Estimates, from a fitted model

For each compound: ML-estimated formation energy [eV/atom]; ML-estimated compression modulus [GPa]; ML-estimated Debye characteristic temperature [K]; ML-estimated volume per atom [Å³ per atom]
Dy2Cu2O5 -2.5, 120, 382, 13.2
Ca2O(SeO4) -2.3, 70, 411, 14.0
RbHCl2 -1.5, 14, 179, 26
Cl2O5 (P21/c, #14) -0.03, 11, 210, 15.8
Mo0.96Hf0.04N0.98 -0.52, 340, 626, 10.2
CeTiO4 (I41/amd) -3.5, 180, 463, 12.5
YbPrCu9Ge3S15 -0.72, 72, 299, 19.2
Mg(GaF4)2 (P-3m1) -3.2, 57, 444, 12.2
Ag3BiS3 -0.21, 32, 134, 22
PdW0.08S1.92O6 -1.2, 18, 243, 14.2
Fe3N2 -0.16, 190, 520, 9.6
K3Sc3Si2SeS9 -1.6, 35, 288, 24
SrRuSe2F -1.7, 59, 217, 19.7
Cr0.04Mo0.96N0.98 (Fm-3m, #225) -0.49, 340, 612, 10.0
YClF8 -2.3, 15, 215, 14.9
HfRu2 -0.40, 240, 311, 16.0
Ag3La2O9Ru3 -1.6, 150, 317, 13.1
V7Ga -0.15, 170, 451, 13.9
Sc0.53Zr0.4F3.47 -4.1, 68, 458, 14.1
MgZn2Si2O7 (P-421m, #113) -2.8, 110, 502, 12.1
ZrIr11 (Cmmm, #65) -0.24, 320, 374, 14.7
TlCd3PbI9 -0.67, 16, 112, 38
CdI6Li4 (P4/mnc, #128) -1.2, 16, 143, 31
Cu2BO3F -1.7, 90, 421, 10.6
Cs2MnCl4 -2.1, 18, 171, 32
BBr -0.33, 12, 173, 24
Tb0.7Ce0.3Te1.95 -1.4, 60, 200, 29
RuAs2O7 -1.3, 63, 398, 12.3
Rh2FeGe -0.41, 220, 331, 13.5
TbMn -0.07, 55, 225, 22
Zn0.21Co0.79S (P63mc, #186) -0.61, 80, 331, 17.3
Sb3As -0.03, 42, 213, 28